{"formula": "ZrZn contact to O-terminated diamond(001)", "xc": "ML-r2SCAN meta-GGA", "γ_int [J/m2]": -5.4}